Surrogate-model predictions

Within estimated r2SCAN+rVV10, Fd-3m TiW(100) [bcc (100)] on C2/m Pt3Si(110) is found to have a work of separation of 4.96 J/m².
a film of cubic LaZn (110) on rock-salt NbN (100) was studied in estimated r2SCAN+rVV10, where its work of separation equals 2.12 J/m².
a film of cubic Laves phase NdMg2 (111) on hexagonal Pm (0001) was studied in estimated r2SCAN+rVV10, where its work of separation equals 1.96 J/m².
a film of full-Heusler Co2FeAl (100) on monoclinic Ni3Sn4 (001) was studied in estimated r2SCAN+rVV10, where its work of separation equals 4.02 J/m².